Estimated by a model fitted to DFT

| Compound | Theory | Remark | Work of separation (WoS) [J/m²] |
|---|---|---|---|
| Pt (100) (Fm3̄m)/KNdTe₂ (0001) (R3̄m) | surrogate r2SCAN+rVV10 | this method failed a lab check: work of separation | 0.72 |
| Na (100) (Im3̄m)/La₂O₂S (011̄1) (P3̄m1) | surrogate r2SCAN+rVV10 | this method failed a lab check: work of separation | 0.38 |
| Fm-3m NbN(100) on Fd-3m LaMg2(111) | surrogate r2SCAN+rVV10 | - | 2.01 |
| TaO₂ (110) (P4₂/mnm)/YSi₂ (001) (I4₁/amd) | surrogate r2SCAN+rVV10 | - | 1.3 |
| ZrSi₂ (010) (Cmcm)/Co₂MnGe (100) (Fm3̄m) | surrogate r2SCAN+rVV10 | - | 4.59 |
| SrPd₅ (0001) (P6/mmm)/Na₃Sb (0001) (P6₃/mmc) | surrogate r2SCAN+rVV10 | this method failed a lab check: work of separation | 2.13 |
| PrHg (111) (Pm3̄m)/MgF₂ (100) (P4₂/mnm) | surrogate r2SCAN+rVV10 | this method failed a lab check: work of separation | 0.72 |
| FeB (001) (Pnma)/Ni₂B (101) (I4/mcm) | surrogate r2SCAN+rVV10 | - | 3.75 |